Estimates for ideal, clean interfaces

| formula | theory | remark | work of interfacial separation [J/m^2] |
|---|---|---|---|
| C2/m Nb6C5(110) deposited on P-6m2 TaN(10-11) | ML-predicted r2SCAN+rVV10 | - | 3.78 |
| P4/nmm BiOBr(001) on Pmc21 ScAlN2(100) [wurtzite (11-20)] | ML-predicted r2SCAN+rVV10 | - | 0.65 |
| P6_3/mmc Cd(0001) deposited on I4/mmm Gd2BiO2(101) | ML-predicted r2SCAN+rVV10 | - | 0.61 |
| Pm-3m ZrIr3(111) on R-3m B13C2(0001) | ML-predicted r2SCAN+rVV10 | - | 5.73 |
| F-43m GaAs(110) deposited on P-4m2 AlInAs2(100) [zincblende (110)] | ML-predicted r2SCAN+rVV10 | - | 1.77 |
| I41md TaAs(101) on Pnma ThSe2(100) | ML-predicted r2SCAN+rVV10 | this method failed a lab check: work of separation | 1.5 |
| P4/mmm FePt(001) deposited on Pnnm CrB4(100) | ML-predicted r2SCAN+rVV10 | - | 6.54 |
| Pm-3m ZrIr3(100) deposited on F-43m ZnSe(110) | ML-predicted r2SCAN+rVV10 | this method failed a lab check: work of separation | 2.13 |
| Pmmn RuB2(001) on I4/mcm CuAl2(110) | ML-predicted r2SCAN+rVV10 | - | 3.81 |
| Fm-3m Al(111) deposited on Cmc2_1 Ca3Ti2O7(110) | ML-predicted r2SCAN+rVV10 | this method failed a lab check: work of separation | 0.97 |
| P4_2/mnm CoGa3(111) deposited on P6_3/mmc Ti(0001) | ML-predicted r2SCAN+rVV10 | - | 3.79 |
| R-3m Bi4Se3(0001) deposited on Pm-3m LaZn(110) | ML-predicted r2SCAN+rVV10 | - | 1.95 |
| P6_3/mmc Tm(0001) deposited on F-43m BN(110) | ML-predicted r2SCAN+rVV10 | this method failed a lab check: work of separation | 2.35 |
| P-3m1 Sc2C(01-11) deposited on Pm-3m HoHg(100) | ML-predicted r2SCAN+rVV10 | - | 2.25 |
| P63/mmc NiSb(10-11) on Pm-3m TiRu(100) | ML-predicted r2SCAN+rVV10 | - | 4.05 |
| I4/mmm HfH2(112) on P63/mmc Zr2InN(10-10) | ML-predicted r2SCAN+rVV10 | - | 1.37 |
| P6/mmm AlB2(0001) deposited on P6_3/mcm Ta5N6(0001) | ML-predicted r2SCAN+rVV10 | - | 3.46 |
| P6_3/mmc ZrNi3(0001) deposited on P-3m1 Ge2As2Te5(0001) | ML-predicted r2SCAN+rVV10 | this method failed a lab check: work of separation | 1.89 |
| I-43d Cu15Si4(110) deposited on P4/mmm CoPt(001) | ML-predicted r2SCAN+rVV10 | - | 4.15 |
| Im-3m Nb(110) deposited on I-42d AgAlSe2(101) | ML-predicted r2SCAN+rVV10 | this method failed a lab check: work of separation | 2.26 |
| Fm-3m Mg2Si(110) deposited on Cmc2_1 Ag2GeS3(110) | ML-predicted r2SCAN+rVV10 | - | 1.34 |
| P4_2/mnm MoO2(101) deposited on Fm-3m CoSi2(111) | ML-predicted r2SCAN+rVV10 | - | 2.08 |
| Fm-3m Ag(100) on P-3m1 Nd2O2Se(0001) | ML-predicted r2SCAN+rVV10 | this method failed a lab check: work of separation | 0.84 |
| Pm-3m YAg(110) deposited on Fm-3m TaC(100) | ML-predicted r2SCAN+rVV10 | - | 2.17 |
| Fm-3m NiSi2(110) deposited on I4/mmm Gd2BiO2(103) | ML-predicted r2SCAN+rVV10 | - | 1.28 |
| P6/mmm LaZn5(10-10) deposited on R-3m PtCoO2(01-12) | ML-predicted r2SCAN+rVV10 | - | 2.77 |
| Fm-3m Ag(111) deposited on P4/nmm BiOF(001) | ML-predicted r2SCAN+rVV10 | this method failed a lab check: work of separation | 0.59 |
| P6_3/mmc Zr(10-10) deposited on P4/mmm MnIr(101) | ML-predicted r2SCAN+rVV10 | - | 4.22 |
| I-4 Ni3P(110) deposited on P4/nmm LaOCl(001) | ML-predicted r2SCAN+rVV10 | this method failed a lab check: work of separation | 0.49 |
| P-6m2 MoC(11-20) deposited on P4_132 Ta3Al2C(110) | ML-predicted r2SCAN+rVV10 | - | 4.43 |
| P-42_1c Pd4Se(100) deposited on Pm-3m ErMg(110) | ML-predicted r2SCAN+rVV10 | - | 4.18 |
| P4_12_12 Ti5Si4(001) deposited on Pm-3m ScRh3(111) | ML-predicted r2SCAN+rVV10 | - | 4.28 |